# ML estimates for possibly hypothetical materials

We ran ML-r2SCAN+rVV10 on the (010) surface of Sr2Mg4Al3Cu2AgTe12 in P21/c and found that its surface energy is 0.47 J/m2.
We ran ML-r2SCAN+rVV10 on the (111) surface of GeTe2 in Fdd2 and found that its surface energy is 0.29 J/m2.
When the (0001) surface of Y2Be2GaGe in P63/mmc is calculated with ML-DFT (r2SCAN), the surface energy is 1.60 J/m2.
When a (10-12) slab of Nb5B6 in No. 187 is calculated with ML-DFT (r2SCAN), the surface energy is 3.21 J/m2.
We ran ML-r2SCAN+rVV10 on a (100) slab of SrHgZn2Te4 in No. 121 and found that its surface energy is 0.34 J/m2.
We ran ML-DFT (PBEsol) on the (20-21) surface of Zr3Ga in P63/mmc and found that its surface energy is 1.86 J/m2.
When a (010) slab of Rb2WS4 in No. 62 is calculated with ML-r2SCAN+rVV10, the surface energy is 0.26 J/m2.
When a (103) slab of Sc2AlSnC in No. 123 is calculated with ML-DFT (PBEsol), the surface energy is 1.40 J/m2.